Tl3SbCl6 (P21/c), (010) surface / ML-r²SCAN+rVV10 / ionisation energy: 6.1 eV
(10-1) Mg<sub>3</sub>BeB<sub>16</sub> surface (Pm) / ML-r²SCAN+rVV10 / ionisation energy: 4.1 eV
(010) Mg<sub>2</sub>InPN<sub>4</sub> surface (Pc) / ML-r2SCAN / ionisation energy: 4.5 eV
(0001) MgBe<sub>2</sub>N<sub>2</sub> surface (P6<sub>3</sub>/mmc) / ML-r2SCAN / ionisation energy: 4.3 eV
(110) MoTe<sub>2</sub>O<sub>7</sub> surface (P4<sub>2</sub>/mnm) / ML-r2SCAN / ionisation energy: 7.8 eV
KTh2(PO4)3 (C2/c), (20-1) surface / ML-r2SCAN / ionisation energy: 7.0 eV
(011) Li<sub>6</sub>Rh<sub>2</sub>O<sub>7</sub> surface (P-1) / ML-r2SCAN / ionisation energy: 3.9 eV
(332) Hf<sub>3</sub>Pd<sub>3</sub>Sb<sub>4</sub> surface (I-43d) / ML-r²SCAN+rVV10 / ionisation energy: 4.6 eV
(120) KNbN<sub>2</sub> surface (Pna2<sub>1</sub>) / ML-r²SCAN+rVV10 / ionisation energy: 3.0 eV
Zn2InSn2TaO10 (Pbcm), (102) surface / ML-r2SCAN / ionisation energy: 6.5 eV
(10-14) NdYN<sub>2</sub> surface (R-3m) / ML-r2SCAN (remark: 4f levels left out) / ionisation energy: 3.2 eV
ZnAl2S4 (Fd-3m), (111) surface / ML-PBEsol / ionisation energy: 5.6 eV
antimony selenoiodide (SbSeI) (Pnma), (101) face / ML-r²SCAN+rVV10 / ionisation energy: 5.9 eV
(0001) Sb<sub>2</sub>Si<sub>3</sub>Te<sub>9</sub> surface (P6<sub>3</sub>/m) / ML-r²SCAN+rVV10 / ionisation energy: 5.2 eV
lanthanum dioxycarbonate (La<sub>2</sub>O<sub>2</sub>(CO<sub>3</sub>)) (Cmcm), (010) face / ML-r2SCAN / ionisation energy: 6.1 eV
(110) NaBi<sub>2</sub>SbO<sub>6</sub> surface (Pa-3) / ML-r2SCAN / ionisation energy: 5.7 eV